Task: estimate the ML-r2SCAN+rVV10 with HSE06 band edges result for a film of cubic PbSe(110) on tetragonal CdSnAs₂(100), lattice match 2.
Answer: valence band lineup (film measured from the substrate) -0.02 eV

Task: estimate the ML-r2SCAN meta-GGA result for RbGaTe₂ (C2/c).
Answer: ion-clamped dielectric constant (r²SCAN) 5.47

Task: estimate the ML-r2SCAN with HSE06's shift result for Si₁₈.₈Al₁₇.₄O₆₃.₈ glass (remark: a learned potential made the glass; this method failed a lab check).
Answer: predicted band gap energy by the Tauc method 6.31 eV

Q: What does an ML model of a dielectric-dependent hybrid+SOC give for β-AlIn0.25Ga0.75O3/β-Al1.5Ga0.5O3 on β-AlIn0.25Ga0.75O3(001) (remark: this method failed a lab check)?
A: The conduction band lineup (second layer measured from the first layer) is 0.76 eV.

Task: estimate the ML-r2SCAN+rVV10 with HSE06 band edges result for Sr on Cs's site in Cs2Cd3S6 (C2/c) (remark: further charges may be stable).
Answer: ε(+1/0) − Ev 2.18 eV

Task: estimate the ML-HSE06 hybrid DFT result for the (010) surface of Zn2InAsSe2 (Imm2) (from the bulk band edges).
Answer: VBM depth below vacuum 5.69 eV

Task: estimate the ML-r2SCAN+U result for a (101̄)-oriented AgDyV₂O₇ surface (P1̄) (from the bulk band edges) (remark: 4f levels left out).
Answer: VBM depth below vacuum 6.87 eV

Q: What does ML-r2SCAN meta-GGA give for Hf₂MnFe₃ (R3̄m)?
A: The formation energy from the elements is -0.24 eV atom⁻¹.

Task: estimate the ML-r2SCAN+U+rVV10 result for SrBi₂FeO₆ (R3).
Answer: predicted bandgap energy 0.51 eV

Task: estimate the ML-r2SCAN meta-GGA result for Li₆Tb₄Ir₅Pd₆Pt₉ (Cmmm).
Answer: formation energy from the elements -0.66 eV atom⁻¹

Q: What does ML-r2SCAN and HSE06 give for CaZnOSe (P63mc)?
A: The static relative permittivity is 10.6.

Task: estimate the ML-r2SCAN meta-GGA result for ordered LaGa₀.₁₂₅Al₀.₈₇₅O₃ (Pm3̄m).
Answer: hole effective mass mh* 1.65 mₑ